Machine-learning estimates, not calculations

{"formula": "diamond cubic Si", "sg": "Fd-3m", "case": "interstitial Cl next to interstitial Li", "xc": "ML-HSE", "binding energy E_b (positive = bound) for Fermi energy at the conduction band edge [eV]": 0.68}
{"formula": "sapphire (Al₂O₃)", "case": "Ba-for-Al substitution next to an interstitial vanadium atom", "xc": "surrogate HSE", "binding energy E_b (positive = bound) for Ba_Al[−] + vanadiumᵢ[3+] ⇌ (Ba_Al–vanadiumᵢ)[2+] [eV]": 2.01}
{"formula": "3C-SiC", "sg": "F-43m", "case": "B on Si's site next to Br on Si's site", "xc": "estimated HSE", "binding energy E_b (positive = bound) for neutral defects [eV]": 2.53}
{"formula": "monoclinic HfO₂", "sg": "P2₁/c, #14", "case": "I–Te complex (I_O–Te_O)", "xc": "ML-estimated HSE", "binding energy E_b (positive = bound) for I_O[−] + Te_O[2−] ⇌ (I_O–Te_O)[3−] [eV]": 0.93}
{"formula": "baddeleyite (ZrO₂)", "case": "Sb–H complex (Sb_Zr–Hᵢ)", "xc": "ML-HSE", "binding energy E_b (positive = bound) for Sb_Zr[+] + Hᵢ[+] ⇌ (Sb_Zr–Hᵢ)[2+] [eV]": -0.08}
{"formula": "Hf1 O4 Zr1", "sg": "Pc, #7", "case": "Cd–Ti complex (Cd_Hf–Ti_Hf), chemically ordered alloy", "xc": "ML-estimated HSE", "binding energy E_b (positive = bound) for neutral defects [eV]": 0.39}
{"formula": "alpha-quartz SiO₂", "sg": "P3₂21, #154", "case": "Sn–Sr complex (Sn_Si–Sr_Si)", "xc": "estimated HSE", "binding energy E_b (positive = bound) for Fermi energy at the valence band edge [eV]": 0.53}
{"formula": "As1 Ga1", "case": "Be–C complex (Beᵢ–Cᵢ)", "xc": "estimated HSE", "binding energy E_b (positive = bound) for Fermi energy at mid-gap [eV]": 1.37}
{"formula": "C", "sg": "Fd3̄m, #227", "case": "Mg–Mn complex (Mg_C–Mnᵢ)", "xc": "ML-HSE", "binding energy E_b (positive = bound) for Mg_C[0] + Mnᵢ[+] ⇌ (Mg_C–Mnᵢ)[+] [eV]": 4.95}